Estimated by a model fitted to DFT

compound; symmetry; system; functional; remark; result
corundum Al2O3; -; Al-vacancy-assisted migration of Al-site Ag, q = -5; ML-estimated r2SCAN meta-GGA; -; migration barrier 2.34 eV
monoclinic ZrO2; P21/c, #14; interstitial vanadium paired with O-site N; estimated HSE06 hybrid DFT; -; binding energy (positive if they attract) (Fermi level at the conduction band's bottom) 0.03 eV
2H-WS2; P63/mmc, #194; interstitial H paired with S-site Se; ML-estimated HSE06 hybrid DFT; -; binding energy (positive if they attract) (between neutral defects) 0.01 eV
2H-MoS2; P63/mmc, #194; Mo-site Re paired with S-site F; ML-estimated HSE06 hybrid DFT; -; binding energy (positive if they attract) (between neutral defects) 0.39 eV
diamond cubic Si; -; substitutional S paired with substitutional O; surrogate HSE06 hybrid DFT; -; binding energy (positive if they attract) (O_Si(+1) + S_Si(+1) → O_Si–S_Si(+2)) 2.55 eV
HfO2; Pca21; Cd on Hf's site next to Sr on Hf's site; ML-estimated HSE06 hybrid DFT; shallow levels aren't counted; transition level above valence band (-1/-2) 1.21 eV
hexagonal BN; -; N-site Si paired with B-site Re; ML-estimated HSE06 hybrid DFT; -; binding energy (positive if they attract) (Re_B(+1) + Si_N(+1) → Re_B–Si_N(+2)) 1.75 eV
zinc-blende InP; -; He diffusing interstitially, q = 0; estimated r2SCAN meta-GGA; -; migration barrier 0.8 eV
beta-Si3N4; -; Si on the N site paired with Si-site Ba; surrogate HSE06 hybrid DFT; shallow levels aren't counted; transition level above valence band (0/-1) 2.85 eV
cubic Sc2O3; Ia-3, #206; interstitial Cu paired with Sc-site K; estimated HSE06 hybrid DFT; -; binding energy (positive if they attract) (K_Sc(-2) + Cu_i(-1) → K_Sc–Cu_i(-3)) -0.02 eV
LiTaO3; R3c; H migration by the interstitial mechanism, rhombohedral, charge -1; ML-predicted HSE06 hybrid DFT; -; migration barrier 0.74 eV
zircon-type ZrSiO4; -; interstitial Cl paired with Zr-site Li; ML-predicted HSE06 hybrid DFT; shallow levels aren't counted; transition level above valence band (0/-1) 1.48 eV
zinc-blende CdTe; F-43m, #216; interstitial Ni paired with Te-site C; surrogate HSE06 hybrid DFT; -; binding energy (positive if they attract) (between neutral defects) 1.7 eV
Y3Al5O12; Ia-3d; La migration by the interstitial mechanism, garnet, charge +3; estimated r2SCAN meta-GGA; -; migration barrier 1.54 eV
rutile GeO2; P42/mnm; Te on O's site next to a vacancy of O; ML-predicted HSE06 hybrid DFT; -; binding energy (positive if they attract) (Fermi level at the valence band's top) -0.86 eV
zinc-blende ZnTe; -; Zr diffusing interstitially, q = +1; ML-estimated r2SCAN meta-GGA; -; migration barrier 1.26 eV
B4 ZnO; -; Zn-site Ge paired with Zn-site Be; ML-predicted HSE06 hybrid DFT; shallow levels aren't counted; transition level above valence band (+2/+1) 2.3 eV
wurtzite AlN; P63mc; Hf on Al's site next to Na on Al's site; ML-predicted HSE06 hybrid DFT; shallow levels aren't counted; transition level above valence band (0/-1) 1.25 eV
A-type La2O3; -; La-site Sn paired with La-site Mo; ML-predicted HSE06 hybrid DFT; shallow levels aren't counted; transition level above valence band (+2/0) 3.5 eV
MgO; Fm-3m, #225; Mg-site Y paired with Mg-site Li; ML-estimated HSE06 hybrid DFT; -; binding energy (positive if they attract) (Li_Mg(-1) + Y_Mg(+1) → Li_Mg–Y_Mg(0)) 0.56 eV
2H-WSe2; P63/mmc; Ag on W's site next to Ga on Se's site; ML-estimated HSE06 hybrid DFT; shallow levels aren't counted; transition level above valence band (+1/0) 0.07 eV
wurtzite GaN; -; Ga-site Sn paired with Ga-site Mo; ML-HSE06 hybrid DFT; -; binding energy (positive if they attract) (Mo_Ga(0) + Sn_Ga(+1) → Mo_Ga–Sn_Ga(+1)) 0.06 eV
InGaZnO4; P2/m; B on In's site next to a vacancy of Ga, an ordered alloy; ML-HSE06 hybrid DFT; -; binding energy (positive if they attract) (B_In(+1) + v_Ga(0) → B_In–v_Ga(+1)) 0.81 eV
fluorite CaF2; -; F-site S paired with Ca-site Ba; ML-HSE06 hybrid DFT; shallow levels aren't counted; transition level below conduction band (+3/+1) 6.98 eV